Surrogate-model predictions

ML-HSE06 run on 4H-SiC in P63mc, vanadium (V, which isn't a vacancy) on Si's site next to interstitial vanadium (V, which isn't a vacancy) finished: complex binding energy (energy cost of separating the pair) for p-type limit, EF = Ev = -0.23 eV
ML-predicted HSE06 run on monoclinic HfO2 in P21/c, Mg on Hf's site next to interstitial vanadium (V, which isn't a vacancy) finished: complex binding energy (energy cost of separating the pair) for neutral defects = 6.48 eV
ML-predicted HSE06 run on monoclinic ZrO2 in P21/c, #14, vacancy–beryllium complex (V(Zr)–Be(i)) finished: complex binding energy (energy cost of separating the pair) for V(Zr) (q = 0) + Be(i) (q = +2) → (V(Zr)-Be(i)) (q = +2) = 1.55 eV
ML-predicted HSE06 run on β-Ga2O3 in C2/m, Cu on Ga's site next to Mg on Ga's site finished: complex binding energy (energy cost of separating the pair) for neutral defects = 0.48 eV
ML-HSE06 run on diamond cubic Si in Fd-3m, Te on Si's site next to interstitial Cu (remark: shallow levels aren't counted) finished: E(+1/0) - E_VBM = 1.01 eV
ML-HSE06 run on alpha-Al2O3 in R-3c, #167, carbon–lithium complex (C(O)–Li(Al)) finished: complex binding energy (energy cost of separating the pair) for C(O) (q = +6) + Li(Al) (q = 0) → (C(O)-Li(Al)) (q = +6) = 3.81 eV
ML-HSE06 run on h-BN in P63/mmc, #194, barium–beryllium complex (Ba(B)–Be(B)) (remark: shallow levels aren't counted) finished: E(+2/+1) - E_VBM = 0.15 eV
surrogate HSE06 run on α-quartz SiO2 in P3221, #154, copper–nitrogen complex (Cu(Si)–N(i)) finished: complex binding energy (energy cost of separating the pair) for n-type limit, EF = Ec = -1.58 eV
ML-HSE06 run on bixbyite In2O3 in Ia-3, P on In's site next to W on In's site finished: complex binding energy (energy cost of separating the pair) for EF = Ev + Eg/2 = -1 eV
surrogate HSE06 run on hexagonal La2O3 in P-3m1, #164, hafnium–indium complex (Hf(La)–In(La)) finished: complex binding energy (energy cost of separating the pair) for Hf(La) (q = +1) + In(La) (q = -2) → (Hf(La)-In(La)) (q = -1) = 0.52 eV
ML-predicted r2SCAN run on Ag, vacancy-mediated strontium diffusion on the silver sublattice finished: migration barrier = 0.98 eV
estimated HSE06 run on 2H-MoS2 in P63/mmc, Mg on Mo's site next to Sn on Mo's site (remark: shallow levels aren't counted) finished: E(−2/−3) - E_VBM = 1.35 eV